# Values estimated by a neural network for real and hypothetical materials (not calculations)

[ML-hybrid DFT (HSE06)] CaSr3Si2 [#72], Na_Sr (remark: further charges may be stable): donor level (+/0) below Ec = 0.74 eV
[ML-hybrid DFT (HSE06)] SnPO3F [#14], Ir_Sn (remark: further charges may be stable): donor level (+/0) below Ec = 2.99 eV